# A fitted model's guesses for materials that may not exist

the SSc (111) surface in No. 225 was studied in ML-r2SCAN, where its electron work function equals 4.43 eV.
Within ML-r2SCAN, the BiPd<sub>2</sub>Ti (100) surface in No. 225 is found to have an electron work function of 4.38 eV.
Within ML-r2SCAN+rVV10, the Cu<sub>3</sub>Se<sub>2</sub>Te<sub>2</sub> (10-1) surface in No. 12 is found to have an electron work function of 5.08 eV.
the Hf<sub>2</sub>LaPd (112) surface in No. 63 was studied in ML-r2SCAN, where its electron work function equals 3.46 eV.
the In<sub>4</sub>Mg<sub>7</sub>Sn (12-32) surface in No. 148 was studied in ML-r2SCAN, where its electron work function equals 3.82 eV.
The (103) surface of Hf3Nb2VRh15 in P4mm was studied in ML-r2SCAN, where its electron work function equals 4.51 eV.
Within ML-r2SCAN, the HfNbSn (010) surface in No. 63 is found to have an electron work function of 4.15 eV.
Within ML-r2SCAN, the In<sub>4</sub>KPd<sub>3</sub> (101) surface in No. 123 is found to have an electron work function of 3.04 eV.